# Approximate values from a learned model for possibly hypothetical materials (not first-principles results)

Cs2ZrGe3O9 (P63/m) | ML-r2SCAN meta-GGA | static k value: 9.4
TaRuO5 (P-1) | ML-r2SCAN+U, with HSE06's ε∞ | static k value: 52.5
Mg4Zn2Te3Se3 (P-4m2) | ML-r2SCAN meta-GGA | static k value: 8.0
Ba7Nb2CdIr4O25 (R-3) | ML-r2SCAN meta-GGA | static k value: 28.7
Sc3Ag3Se3SO2 (P21) | ML-r2SCAN meta-GGA | static k value: 23.7
Al2SnSe (I-42d) | ML-r2SCAN meta-GGA | static k value: 13.6
Cs4FeNiMo2S8 (Fddd) | ML-r2SCAN and r2SCAN+rVV10 | static k value: 8.1
Rb3VO4 (Pnma) | ML-r2SCAN meta-GGA | static k value: 7.8
Li11FeW7O28 (Cm) | ML-r2SCAN+U and HSE06 | static k value: 9.0
CsAgTe (P4/nmm) | ML-r2SCAN and r2SCAN+rVV10 | static k value: 9.9
Ca2CdSnBi2WO11 (P21/c) | ML-r2SCAN meta-GGA | static k value: 39.6
Ca15Ge9O32 (P1) | ML-HSE06 hybrid DFT | static k value: 13.4
BaMnCr2PbO6 (Pca21) | ML-r2SCAN and HSE06 | static k value: 19.9
Ho2Au5F21 (P-1) | ML-r2SCAN meta-GGA | static k value: 5.17
Sr24Hf5VO36 (P-1) | ML-r2SCAN meta-GGA | static k value: 17.9
Cs4BeBi2 (R-3m) | ML-r2SCAN and r2SCAN+rVV10 | static k value: 9.5
KBeP3O9 (P212121) | ML-r2SCAN, with HSE06's ε∞ | static k value: 5.05
In2TeSe4 (P-1) | ML-r2SCAN and r2SCAN+rVV10 | static k value: 18.2
Pb4SeS3 (P-1) | ML-r2SCAN and r2SCAN+rVV10 | static k value: 89
Cu2NiSnO4 (P2/m) | ML-r2SCAN+U | static k value: 8.9
Ca2NiIrO6 (P21/c) | ML-HSE06 hybrid DFT | static k value: 17.8
Zn9Cd3Te2Se16 (I-42m) | ML-HSEsol | static k value: 11.3
K2NpScTlBi3O12 (R3m) | ML-r2SCAN meta-GGA | static k value: 30.0
ZnIn2SiN4 (P21/c) | ML-r2SCAN meta-GGA | static k value: 11.8